crystal; symmetry; system; theory; remark; transition level above valence band (0/-1) [eV]
ZnAl₁₀O₁₆; R3m; point defect Pd(Zn); ML-HSE06; further charges may be stable; 5.24
Ti₃Pt₄Bi₂Sb₂; I4̄2m; point defect V(Ti); ML-r²SCAN with HSE06 band edges; further charges may be stable; 0.19
Sr₃Ti₂O₇; I4/mmm; point defect Al(Ti); ML-r²SCAN with HSE06 band edges; further charges may be stable; 0.69
MnB4O7; Pmn21; In on Mn's site; ML-HSE06; further charges may be stable; 3.91
Ba₂YSbO₆; Fm3̄m; point defect Si(Sb); ML-r²SCAN with HSE06 band edges; further charges may be stable; 1.40
K2AuAsS4; P21/m; Li on Au's site; ML-HSE06; further charges may be stable; 1.52
Ba₂CuPaS₅; Cmc2₁; point defect V(S); ML-HSE06; further charges may be stable; 1.60
HfPu₃O₈; P1; point defect N(O); ML-HSE06; further charges may be stable; 1.47
SrSiO₃; C2/c; point defect Li(Sr); ML-DD-RSH-CAM; further charges may be stable; 2.74
double perovskite Ba₂TmNbO₆; -; point defect Eu(Tm); ML-r²SCAN with HSE06 band edges; "further charges may be stable; 4f levels left out"; 3.57
Se; P3₁21; point defect As(Se); ML-r²SCAN+rVV10 with HSE06 band edges; further charges may be stable; 0.53
RhGeTe; Pbca; Sb on Te's site; ML-r²SCAN with HSE06 band edges; further charges may be stable; 0.00
As₂S₃; P2₁/c; point defect Si(As); ML-DD-RSH-CAM; further charges may be stable; 1.83
BaNb₂O₆; Cm; point defect N(O); ML-HSE06; further charges may be stable; 1.65
CaSiO₃; C2/c; point defect C(O); ML-r²SCAN with HSE06 band edges; further charges may be stable; 3.65
KBaInP₂; Pbcm; point defect Nd(K); ML-r²SCAN with HSE06 band edges; "further charges may be stable; 4f levels left out"; 1.58
SiSe₂; I4̄2d; point defect Se(Si); ML-r²SCAN with HSE06 band edges; further charges may be stable; 1.91
ordered Mg₀.₅Zn₀.₅O; Pmc2₁; point defect Li(Mg); ML-HSE06; further charges may be stable; 0.74
ordered BaTe₀.₅Se₀.₅; Cm; point defect P(Se); ML-HSE06; further charges may be stable; 0.98
Li₃BO₃; P2₁/c; point defect F(O); ML-r²SCAN with HSE06 band edges; further charges may be stable; 5.31
Cs₂Sb₂(SeO₃)₃F₂; Cm; point defect O(F); ML-r²SCAN with HSE06 band edges; further charges may be stable; 0.99
YMo₂SbO₉; C2/c; point defect Fe(Mo); ML-r²SCAN with HSE06 band edges; further charges may be stable; 1.65
CeTm₃S₆; P2₁/m; point defect S(Ce); ML-HSE06; "further charges may be stable; 4f levels left out"; 0.93
Mg₂O(CN₂); R3̄m; point defect Nᵢ; ML-r²SCAN with HSE06 band edges; further charges may be stable; 2.59